Estimates for ideal, clean interfaces

[ML-estimated r²SCAN+rVV10] SiO2 (110) (I-42d) covered by monoclinic BiO2 (111): W_sep = 2.17 J/m²
[ML-estimated r²SCAN+rVV10] P63/mmc Pr(0001) on P63/mmc K3P(10-10) (remark: this method failed a lab check: work of separation): W_sep = 0.57 J/m²